Machine-learning estimates, not calculations

estimated HSE06 run on wurtzite AlN, single Si atom replacing N next to one Cr atom in an interstitial position (remark: shallow levels aren't counted) finished: thermodynamic charge transition level (+5/+4) from the valence band = 0.08 eV
ML-estimated HSE06 run on cubic AlAs, Ge on Al's site next to a vacancy of As finished: pair binding energy at total charge -1 = 1.41 eV
ML-estimated r2SCAN run on GeO2 (space group P3121), Ag migration by the interstitial mechanism, α-quartz, charge +2 finished: long-range migration barrier = 0.23 eV
ML-predicted HSE06 run on fluorite CaF2, Co_i interstitial beside As in place of one F atom finished: defect-pair binding energy for As_F(-2) + Co_i(-1) → As_F–Co_i(-3) = 0.26 eV
estimated HSE06 run on monoclinic HfO2, interstitial cobalt beside sodium on the hafnium site finished: neutral-state association energy = 7.07 eV
surrogate HSE06 run on α-quartz SiO2, nearest-neighbor pair of a Li atom at an interstitial site and a Lu_Si substitution finished: binding energy (positive if they attract) (Lu_Si(-1) + Li_i(+1) → Lu_Si–Li_i(0)) = 1.46 eV
surrogate HSE06 run on zinc-blende GaAs (space group F-43m), I on As's site next to interstitial H finished: binding energy with the Fermi level at mid-gap = 0.73 eV
surrogate HSE06 run on diamond cubic Si (space group Fd-3m), substitutional Ag on the Si site next to K at an interstitial site finished: energy lowering upon pairing, Ag_Si(-2) + K_i(+1) → Ag_Si–K_i(-1) = 1.15 eV
estimated HSE06 run on wurtzite GaN (space group P63mc), first-neighbour pair formed by substitutional Hf on the Ga site and P at a site normally held by Ga finished: neutral binding energy = 0.61 eV
ML-HSE06 run on cubic BN, substitutional Be on the B sublattice next to Si in place of one N atom (remark: shallow levels aren't counted) finished: ε(-1/-2) above the valence band maximum = 3.43 eV
surrogate HSE06 run on α-Al2O3, Li at a site normally held by Al in the first coordination shell of the Be-on-Al substitution finished: binding energy (positive if they attract) (Be_Al(-1) + Li_Al(-1) → Be_Al–Li_Al(-2)) = 0.16 eV
ML-r2SCAN run on zinc-blende ZnS, 0 state of vacancy-mediated Si_Zn (V_Zn partner) finished: hopping barrier for long-range diffusion = 2.14 eV